Estimates, from a fitted model

# ML-estimated band gap E_g [eV]; ML-estimated volume per atom [Å³/atom]; ML-estimated static relative permittivity
Cu2SnS2.63O0.37: 1.12, 19.2, 13
Al₀.₁₃Mg₀.₉Sb₀.₁Te₀.₈₇: 2.41, 31, 10
Na₂Mg(SnSe₃)₂: 2.17, 28, 10
CaZn₅As₄: 0.87, 20, 22
ZnMg₃C₅N₂O₁₁: 5.33, 11.4, 6.2
Sr₀.₉Ba₀.₁Cu₂O₂: 3.25, 15.1, 13
monoclinic Ba₂V₄(WS₆)₃ [C2/c]: 0.78, 22, 17
SrLi₄(BTe₃)₂: 1.93, 28, 9
SmPtW₂O₈: 2.36, 13.0, 15
Zn₂SnS₄: 2.59, 22, 10
CsCdC3S2.88O0.12N3: 4.15, 23, 6.1
SrPrAgSe₂O: 2.23, 22, 18
Ag10Sn0.75V0.25OF4: 1.36, 15.9, 16
Cu2Ni(AsO4)2: 2.58, 11.4, 8
Ti0.29Ge0.71O2: 3.45, 10.2, 22
KTe0.04Sn1.96Br5: 3.04, 32, 23
Cd₀.₂Zn₀.₈As₂: 1.04, 24, 14
Cs₁.₈Tl₀.₂AgAuCl₆: 1.65, 30, 10
orthorhombic CaY₂O₄ [Pnma]: 5.67, 13.9, 19
Tl₂Sn(SeS₃)₂: 1.71, 26, 20
Ba3CeH6Ir2O12: 1.42, 12.6, 12
In₂Ti₂S₂O₅: 1.85, 14.7, 33
double perovskite Sr₂ErNbO₆: 3.88, 13.9, 28
Cs₂GdI₆Li: 3.54, 43, 7.7